Machine-learning estimates, not calculations

L12-ordered CuAu3(111)/cubic ScPd3(111) interface / ML-predicted r2SCAN+rVV10 / interfacial work of separation 3.3 J m-2
orthorhombic Hf3AlN(010)/rhombohedral Ti2O3(0001) interface / ML-predicted r2SCAN+rVV10 / interfacial work of separation 3 J m-2
hexagonal FeSn(20-21)/monoclinic HfZrO4(001) [ferroelectric hafnia (100)] interface / ML-predicted r2SCAN+rVV10 (remark: this method failed a lab check: work of separation) / interfacial work of separation 0.8 J m-2
trigonal TiSe2(0001)/rhombohedral MgB9N(0001) interface / ML-predicted r2SCAN+rVV10 (remark: this method failed a lab check: work of separation) / interfacial work of separation 0.8 J m-2
tetragonal FePt(101)/rhombohedral KLaTe2(0001) interface / ML-predicted r2SCAN+rVV10 (remark: this method failed a lab check: work of separation) / interfacial work of separation 0.4 J m-2
tetragonal Ti5Se4(100)/4H-CdBr2(0001) [4H polytype] interface / ML-predicted r2SCAN+rVV10 (remark: this method failed a lab check: work of separation) / interfacial work of separation 0.3 J m-2
rhombohedral AgScO2(01-12)/trigonal SrMg2N2(10-11) interface / ML-predicted r2SCAN+rVV10 / interfacial work of separation 0.9 J m-2
rhombohedral KTbS2(10-14)/β-Mg2Si(111) interface / ML-predicted r2SCAN+rVV10 / interfacial work of separation 0.8 J m-2
Ca(001) on top of Sr-terminated SrZrO3(010) (orthorhombic perovskite type) / ML-predicted r2SCAN+rVV10 (remark: this method failed a lab check: a work of adhesion's change between two substrates) / interfacial work of separation 0.7 J m-2
orthorhombic Ag3Sn(001)/rhombohedral CaGa2As2(10-14) interface / ML-predicted r2SCAN+rVV10 (remark: this method failed a lab check: work of separation) / interfacial work of separation 0.9 J m-2
monoclinic Ni3Sn4(20-1)/D03 LaMg3(100) interface / ML-predicted r2SCAN+rVV10 / interfacial work of separation 2.4 J m-2
Cc Ga2Se3(010) on F-43m InSb(100) / ML-predicted r2SCAN+rVV10 / interfacial work of separation 0.5 J m-2